Output of a DFT surrogate

a-Si$_{0.75}$Mg$_{0.25}$O$_{x}$ / an ML model of a learned potential / mass density (ρ): 2.34 g cm⁻³
a-Si-Ta-Lu-O-N (cation ratio Si:Ta:Lu = 67:18:15, N/(N+O) = 0.24) / an ML model of a learned potential / mass density (ρ): 4.11 g cm⁻³
amorphous Se75Sr25 oxynitride with 30% N / an ML model of a learned potential / mass density (ρ): 3.99 g cm⁻³
amorphous Ge83Be17 oxide / an ML model of a learned potential / mass density (ρ): 3.17 g cm⁻³
a-Mg$_{0.68}$Si$_{0.28}$Ta$_{0.04}$O$_{x}$ / an ML model of a learned potential / mass density (ρ): 3.18 g cm⁻³
a-Al$_{0.68}$Sc$_{0.16}$Si$_{0.11}$Sr$_{0.05}$O$_{x}$ / an ML model of a learned potential / mass density (ρ): 3.08 g cm⁻³
a-Si$_{0.7}$Sr$_{0.24}$Y$_{0.06}$O$_{x}$ / an ML model of a learned potential / mass density (ρ): 3.00 g cm⁻³
a-Sc$_{0.68}$Al$_{0.21}$Si$_{0.11}$O$_{x}$ / an ML model of a learned potential / mass density (ρ): 3.53 g cm⁻³
amorphous Al55Si39Y6 oxynitride with 21% N / an ML model of a learned potential / mass density (ρ): 2.95 g cm⁻³
a-Al$_{0.51}$Si$_{0.45}$La$_{0.04}$O$_{x}$ / an ML model of a learned potential / mass density (ρ): 2.70 g cm⁻³
a-Sr-Si-Ta-O-N (cation ratio Sr:Si:Ta = 48:40:12, N/(N+O) = 0.14) / an ML model of a learned potential / mass density (ρ): 4.31 g cm⁻³
a-Si–As–Sb–S (2 at.% Si, 8 at.% As, 9 at.% Sb and 81 at.% S) / an ML model of a learned potential / mass density (ρ): 2.61 g cm⁻³
amorphous Se62Mg38 oxide / an ML model of a learned potential / mass density (ρ): 3.47 g cm⁻³
a-Si–B–Se–S (10 at.% Si, 14 at.% B, 12 at.% Se and 64 at.% S) / an ML model of a learned potential / mass density (ρ): 2.08 g cm⁻³
amorphous Sr44La28S28 oxynitride with 25% N / an ML model of a learned potential / mass density (ρ): 4.70 g cm⁻³
amorphous As26Si7Te61Ga6 / an ML model of a learned potential / mass density (ρ): 5.16 g cm⁻³
a-Sb–Te–S (11 at.% Sb, 39 at.% Te and 50 at.% S) / an ML model of a learned potential / mass density (ρ): 4.35 g cm⁻³
amorphous La69Si31 oxide / an ML model of a learned potential / mass density (ρ): 5.30 g cm⁻³
a-Si-Ta-Al-O-N (cation ratio Si:Ta:Al = 48:31:21, N/(N+O) = 0.24) / an ML model of a learned potential / mass density (ρ): 4.34 g cm⁻³
amorphous As44Ge12Se39S5 / an ML model of a learned potential / mass density (ρ): 4.18 g cm⁻³
amorphous Sb21Ga6Se60Te13 / an ML model of a learned potential / mass density (ρ): 5.11 g cm⁻³
a-Si-Ta-O-N (cation ratio Si:Ta = 94:6, N/(N+O) = 0.32) / an ML model of a learned potential / mass density (ρ): 2.93 g cm⁻³
amorphous As32Sb9Te59 / an ML model of a learned potential / mass density (ρ): 5.60 g cm⁻³
amorphous germanium-sulfur (60 at.% Ge and 40 at.% S) / an ML model of a learned potential / mass density (ρ): 3.85 g cm⁻³
a-Sb–Te–S (14 at.% Sb, 18 at.% Te and 68 at.% S) / an ML model of a learned potential / mass density (ρ): 3.61 g cm⁻³
a-Si-Ti-Ta-O-N (cation ratio Si:Ti:Ta = 88:8:4, N/(N+O) = 0.18) / an ML model of a learned potential / mass density (ρ): 2.67 g cm⁻³
a-Ge$_{0.69}$Y$_{0.2}$Ta$_{0.11}$O$_{x}$ / an ML model of a learned potential / mass density (ρ): 4.28 g cm⁻³
a-Si-Al-Y-O-N (cation ratio Si:Al:Y = 45:32:23, N/(N+O) = 0.2) / an ML model of a learned potential / mass density (ρ): 3.36 g cm⁻³
a-Si-Mg-O-N (cation ratio Si:Mg = 89:11, N/(N+O) = 0.07) / an ML model of a learned potential / mass density (ρ): 2.33 g cm⁻³
a-Ga–Ge–Se (9 at.% Ga, 36 at.% Ge and 55 at.% Se) / an ML model of a learned potential / mass density (ρ): 4.64 g cm⁻³
a-As–Sb–Te–S (5 at.% As, 18 at.% Sb, 51 at.% Te and 26 at.% S) / an ML model of a learned potential / mass density (ρ): 5.15 g cm⁻³
a-Mg$_{0.41}$Al$_{0.37}$Si$_{0.12}$Ti$_{0.1}$O$_{x}$ / an ML model of a learned potential / mass density (ρ): 2.93 g cm⁻³